# ML estimates for real and hypothetical materials (not simulated directly)

ML-r2SCAN+rVV10 predicts that bilayer CrI3 (remark: this method failed a lab check) has an energy per unit area required to separate the layers of 0.21 J/m^2.